Wherever a method is named below, the value is a machine-learned estimate of what it would give, not a calculation or measurement. Some random noise has been added.

When the a-Ga2O3/Si (100) heterointerface hosting Ge occupying one Si site (remark: an idealized interface; a learned potential made the glass) is treated with ML-estimated r²SCAN, the bulk-to-interface segregation energy is about -0.1 eV.
The entry for H at an interstitial site placed at the GdSi2-on-Ge (111) interface (remark: an idealized interface) records the ML-estimated r²SCAN dopant segregation energy as -1.7 eV.
In the case of a single Pd interstitial located at the SiGe (100)/Yb3Ge5 boundary (remark: an idealized interface), the interface segregation energy (referenced to the dopant inside the semiconductor, negative if the best interface site attracts it) from ML-estimated r²SCAN is -2.31 eV.
Method: ML-estimated r²SCAN; property: solute segregation energy (energy with the dopant at its preferred interface site less that with it in the semiconductor); structure: a single Mg atom replacing Si at the interface that Si (111) forms with Ni5Ga3 (remark: an idealized interface); value: -3.10 eV.
ML-estimated r²SCAN energy of segregation (dopant at the optimal interface site minus dopant in the semiconductor) for the Pb/Si (100) interface with substitutional P on the Si site (remark: an idealized interface): about -0.8 eV.
With exchange and correlation described by ML-estimated r²SCAN, the interface segregation energy (lowest-energy interface site minus semiconductor bulk site) for Al on the Si sublattice at the interface of Si (100) with an overlayer of a-Al0.6Ti0.4O1.7 (remark: an idealized interface; a learned potential made the glass) is -0.9 eV.
If you need the interface segregation energy (referenced to the dopant inside the semiconductor, negative if the best interface site attracts it) for one Al atom in place of a host Si atom at the interface between Yb and SiGe (110) (remark: an idealized interface), ML-estimated r²SCAN gives -1.0 eV.
Property: dopant segregation energy (best interface site relative to the semiconductor interior, negative if the interface is preferred); system: Sn substituting for Si at the plane of contact between Ta2AlC and Si (111) (remark: an idealized interface); ML-estimated r²SCAN value: -0.2 eV.
The ML-estimated r²SCAN value of the minimum segregation energy (interface minus semiconductor interior, at the most favourable site) for substitutional P at the La5Si3/Ge (111) interface (remark: an idealized interface) is -1.28 eV.
With the ML-estimated r²SCAN functional, the interfacial segregation energy (energy at the preferred interface site, taking the semiconductor interior as zero) for the V5Si3/Ge (100) interface with As at a site normally held by Ge (remark: an idealized interface) works out to -1.8 eV.
Going by ML-estimated r²SCAN, the interfacial segregation energy for Zn on the Ge sublattice where HfSn meets Ge (100) (remark: an idealized interface) should be about -0.9 eV.
Property: segregation energy (final minus initial energy as the dopant leaves the semiconductor interior for the best interface site); system: the Bi (arsenic type)/Si (111) interface with the Ag_i defect (remark: an idealized interface); ML-estimated r²SCAN value: -2.2 eV.
For the solute segregation energy (energy with the dopant at its preferred interface site less that with it in the semiconductor) of an interface between a-La0.6Sc0.4O1.5 and SiGe (100) containing an interstitial Pd atom (remark: an idealized interface; a learned potential made the glass), ML-estimated r²SCAN yields -0.12 eV.
Here the segregation energy per atom (most stable interface position minus a position inside the semiconductor) for substitutional B at the Ta/SiGe (100) interface (remark: an idealized interface) is given by ML-estimated r²SCAN as -0.9 eV.
